Output of a DFT surrogate for known or invented materials:

CaZnSnSbAs₂ (P4/nmm) was studied in ML-r2SCAN, where its predicted VBM–CBM gap equals 0.00 eV.
Pr₃GaTe₂ (Fddd) was studied in ML-r2SCAN+rVV10 (remark: 4f levels left out), where its predicted VBM–CBM gap equals 0.00 eV.